# Predictions of a model fitted to DFT

We ran ML-r2SCAN+rVV10 on KBeAs (P4/nmm) (at 300 K) and found that its four phonon percent of heat carrying phonons scattering is 10.6.
When tetragonal AuGaMnO₆ (P4₂nm) (at 300 K) is calculated with ML-r2SCAN+U, the four phonon percent of heat carrying phonons scattering is 3.54.
When AgCuAl2Te4 (I-42m) (at 300 K) is calculated with ML-DFT (r2SCAN), the four phonon percent of heat carrying phonons scattering is 20.7.
We ran ML-r2SCAN+rVV10 on orthorhombic Cl₅MgRb₃ (P2₁2₁2) (at 300 K) and found that its four phonon percent of heat carrying phonons scattering is 16.6.
We ran ML-r2SCAN+rVV10 on tetragonal AlBiF₄S (I4̄) (at 300 K) and found that its four phonon percent of heat carrying phonons scattering is 22.9.
We ran ML-DFT (r2SCAN) on tetragonal silver aluminium sulfide (P4̄) (at 300 K) and found that its four phonon percent of heat carrying phonons scattering is 29.4.
When KLaP4O12 (C2/c) (at 300 K) is calculated with ML-DFT (r2SCAN), the four phonon percent of heat carrying phonons scattering is 20.9.
When cubic B₃Ba₄LiN₆ (Im3̄m) (at 300 K) is calculated with ML-DFT (r2SCAN), the four phonon percent of heat carrying phonons scattering is 17.8.
We ran ML-DFT (r2SCAN) on cubic CHg₂I₃LiSr₂ (Fd3̄m) (at 300 K) and found that its four phonon percent of heat carrying phonons scattering is 20.0.
We ran ML-DFT (r2SCAN) on tetragonal BeClNa₄O₁₂Si₄Y (I4̄) (at 300 K) and found that its four phonon percent of heat carrying phonons scattering is 14.9.
We ran ML-r2SCAN+rVV10 on BeZnSn2As4 (I-4) (at 300 K) and found that its four phonon percent of heat carrying phonons scattering is 9.3.
We ran ML-DFT (r2SCAN) on Cd2AlCr3S8 (R-3m) (at 300 K) and found that its four phonon percent of heat carrying phonons scattering is 5.35.